Learned estimates of DFT results for materials that may not exist (not first-principles results):

According to ML-r2SCAN+rVV10, R-3m Bi(01-12) on Pnnm NiSb2(110) (remark: this method failed a lab check) has an ideal work of separation (W_sep) of 0.9 J m⁻².